Surrogate-model predictions for real and hypothetical materials (not first-principles results)

Ra6Sr2Zr3GeTe8O8 in P21/m by ML-HSE06 -> estimated E_gap 1.25 eV
Ca₃TeO₆ in R3̄ by ML-HSE06 -> estimated E_gap 5.14 eV
Rb₂Na₂LiAgPbO₄ in P1̄ by ML-HSE06 -> estimated E_gap 3.05 eV
Ba2NiThO6 in R-3m by ML-HSE06 -> estimated E_gap 2.93 eV
calcium silver fluoride CaAgF₆ in P1̄ by ML-HSE06 -> estimated E_gap 2.07 eV
Li3LaTi2Ru2O12 in Pn-3 by ML-HSE06 -> estimated E_gap 1.86 eV
thallium plutonium cobalt iodide Tl₂Pu₁₀Co₂I₁₇ in C2/m by ML-HSE06 -> estimated E_gap 0.25 eV
Nb4GeTePt2Se12 in P3m1 by ML-HSE06 -> estimated E_gap 0.00 eV
B₃₅CrP₃₆ in Cm by ML-HSE06 -> estimated E_gap 1.26 eV
Cr₂O₂S in P1̄ by ML-HSE06 -> estimated E_gap 2.30 eV
molybdenum cadmium cobalt oxide MoCd₂CoO₆ in P1̄ by ML-DD-RSH-CAM with spin-orbit coupling -> estimated E_gap 2.93 eV
thallium copper indium chloride Tl₂CuInCl₆ in Fm3̄m by ML-HSE06 -> estimated E_gap 1.20 eV
CdMnP₂O₇ in P1̄ by ML-HSE06 -> estimated E_gap 4.38 eV
CsVGaPoSe2 in P21 by ML-HSE06 with spin-orbit coupling -> estimated E_gap 1.58 eV
lithium silver manganese iodide LiAgMnI₄ in I4̄ by ML-HSE06 -> estimated E_gap 3.88 eV
collinsite (Ca₂Mg(PO₄)₂·2H₂O) by ML-GW (G0W0 from r2SCAN) -> estimated E_gap 9.04 eV